Learned estimates of DFT results for possibly hypothetical materials (not simulated directly)

Within ML-r²SCAN, crystalline Mo3Be on amorphous HfO2 (remark: a learned potential made the glass) is found to have an unrelaxed W_sep of 2.54 J m-2.

Pd2TiGe [I4/mmm] was studied in ML-r²SCAN, where its estimated band-gap energy equals 0.00 eV.

Mo(110) bonded to Ca-terminated CaTiO₃(010) was studied in ML-r2SCAN+rVV10 with HSE06 band edges, where its n-SBH equals 0.35 eV.

monoclinic CdMnSiO₅ [C2/c, no. 15] was studied in ML-HSE06 with spin-orbit coupling where it matters, over all directions, where its electron band mass equals 1.66 m_0.